Values estimated by a neural network for possibly hypothetical materials (not calculations)

Within ML-DFT-r2SCAN, the (001) face of Sr4(HfN2)N2 (Pnma) (from the bulk band edges) is found to have an ionisation energy of 2.0 eV.
The (110) face of SnO2 (stannic oxide) (P4_2/mnm) (from the bulk band edges) was studied in ML-DFT-r2SCAN, where its ionisation energy equals 8.3 eV.
Within ML-DFT-r2SCAN, the (100) face of Sr2SiO4 (strontium orthosilicate) (Pnma) (from the bulk band edges) is found to have an ionisation energy of 4.5 eV.
The (001) face of Re2SiO6 (C2/m) (from the bulk band edges) was studied in ML-DFT-HSE06, where its ionisation energy equals 6.1 eV.